Source of all values: a machine-learned model estimating the named method's output, not calculations or measurements. Some random noise has been added.

Estimated relaxed separation work for TaN-ended ε-Fe2N-type Ta2N(-12-11) coated with Sr(111), with 12.7 atoms of Cl per square nanometre at the boundary (remark: this method has passed no lab check, and failed one on pairs that react) (ML-predicted r2SCAN+rVV10): 0.81 J/m2.
For a system consisting of Sc substituting for Al directly beside a single Pd atom replacing Al in zinc-blende AlAs, the ML-predicted HSE06 binding energy (separated minus paired, all defects neutral) is 0.6 eV.
If ML-predicted r2SCAN is used for a layer of Cd(0001) on a substrate of baddeleyite-type ZrO2(111) with O at 9.4 atoms per nm² sandwiched between them (remark: not checked against measurements), the resulting relaxed work of separation (impurity left on the energetically preferred surface) is 0.6 J/m2.
Evaluating the best-site segregation energy for the Yb3Ge5/SiGe(001) heterointerface hosting Ag at an interstitial site (remark: an idealized interface) with ML-predicted r2SCAN gives about -2.0 eV.
The table lists the ML-predicted r2SCAN segregation energy per atom (most stable interface position minus a position inside the semiconductor) for the C-on-Si substitution at the junction of Ru (hcp) and Si(111) (remark: an idealized interface) as -1.0 eV.
In the case of Sb(0001) in contact with wurtzite-type ZnO(10-10) across an interface containing Cl at 6.0 atoms per nm² (remark: this method failed a lab check: a work of adhesion's change between two substrates), the relaxed work of separation (cost per unit area of detaching the film, with the impurity on the more favourable face) from ML-predicted r2SCAN+rVV10 is 0.4 J/m².
Estimated energy of segregation (dopant at the optimal interface site minus dopant in the semiconductor) for the Au_i defect in the interfacial region of Sc3Si5 (AlB2 type with ordered vacancies)/Si(001) (remark: an idealized interface) (ML-predicted r2SCAN): about -1.7 eV.
For the neutral-state binding energy for an extra B atom between lattice sites adjacent to interstitial Pt in In0.5Ga0.5As, with In and Ga in alternate (001) planes (the real alloy is mostly random), the ML-predicted HSE06 value is about 1.59 eV.
In the ML-predicted r2SCAN+rVV10 description of the Sb(0001)/Ta2C(01-11) (anti-CdI2 structure) interface after the addition of an amount of P equivalent to 1.25 ML (remark: this method has passed no lab check, and failed one on pairs that react), the work of separation after relaxation is 0.4 J/m².
For one Cr atom in an interstitial position at the boundary between SiGe(001) and a film of Yb3Si5 (AlB2 type with ordered vacancies) (remark: an idealized interface), the segregation energy (negative when the best interface site is more stable than a site inside the semiconductor) at the ML-predicted r2SCAN level of theory is -1.6 eV.
Modelling the Ru interstitial with a single F interstitial as its nearest neighbour in SiGe (remark: all defects neutral) with ML-predicted HSE06, one finds that the defect-pair binding energy is 0.8 eV.
We report the ML-predicted HSE06 binding energy (cost of moving the two defects far apart, all species neutral) for the F_Si substitutional defect and a single Bi atom replacing Si in adjacent positions in the SiGe, ordered as zinc blende (the real alloy is random) lattice as 1.0 eV.
Within ML-predicted HSE06, the defect binding energy (pair and separate parts all uncharged, positive means bound) for P occupying one Si site and an extra Mo atom between lattice sites side by side in silicon comes to 0.8 eV.
Within the ML-predicted HSE06 approximation, the pairing energy (isolated neutral defects minus neutral pair, positive if bound) for the 1NN complex of a single Se atom replacing O with an extra Co atom between lattice sites in CeO2 takes the value 0.03 eV.
Applied to an extra Mn atom between lattice sites at the interface that Si(111) forms with W5Si3 (remark: an idealized interface), ML-predicted r2SCAN gives the interfacial dopant segregation energy as -2.5 eV.
Evaluating the neutral-state binding energy for a pair of adjacent defects in ZrO2 comprising C on the O sublattice and the Ta_i defect with ML-predicted HSE06 gives 5.8 eV.
The ML-predicted r2SCAN work of adhesion (energy per area to part the interface into relaxed surfaces, leaving the impurity where the energy is lower) for the interface between Rh(111) and wurtzite-type ZnO(10-10) containing 9.9e14 atoms/cm² of S (remark: not checked against measurements) is about 0.28 J/m2.
